Please note that all values here are machine-learned estimates of the indicated method's results, not actual calculations or measurements. Some random noise has been added.

For reference, the ML-predicted HSE06 binding energy of the added interstitial for the defect in Ge made by adding interstitial Nb to a single Sn3V defect (remark: all defects neutral) is 2.0 eV.
The ML-predicted r2SCAN data give the segregation energy (final minus initial energy as the dopant leaves the semiconductor interior for the best interface site) for Si at a site normally held by Ge at the interface of Ge(001) with an overlayer of V (bcc) (remark: an idealized interface) as -0.68 eV.
The ML-predicted r2SCAN number for the relaxed separation energy per unit area of an interface holding an amount of N equivalent to 1/3 ML between Sb(0001) and B-ended aluminium diboride-type ScB2(11-21) (remark: not checked against measurements) is 1.0 J/m2.
With the ML-predicted r2SCAN functional, the energy of segregation (dopant at the optimal interface site minus dopant in the semiconductor) for one vanadium atom in an interstitial position at the interface of ZrGa on Si(110) (remark: an idealized interface) works out to -2.20 eV.
Estimated work of separation after relaxation for a film of Pd(001) on CrB-type VB(101) with H impurities at 4.4e14 cm⁻² at the interface (remark: not checked against measurements) (ML-predicted r2SCAN): 3.2 J/m².
Density functional theory with ML-predicted r2SCAN puts the work of adhesion (energy per area to part the interface into relaxed surfaces, leaving the impurity where the energy is lower) for Cu(001) deposited over Cl impurities at 6.2e14 cm⁻² on Ta3N5(110) (pseudobrookite structure) (remark: not checked against measurements) at about 0.2 J/m².
If ML-predicted r2SCAN+rVV10 is used for NiAl(110) on ε-TaN-type TaN(11-20) with 1.3e15 atoms/cm² of Cl between them (remark: this method has passed no lab check, and failed one on pairs that react), the resulting film-substrate work of separation (including relaxation, with the impurity remaining on the surface where it is more stable) is 1.4 J/m².
Going by ML-predicted r2SCAN, the work of adhesion (energy per area to part the interface into relaxed surfaces, leaving the impurity where the energy is lower) for CuAl2-type Ni2B(101) covered first with an amount of S equivalent to 0.50 ML and then with Ru(0001) (remark: not checked against measurements) should be about 1.1 J/m².
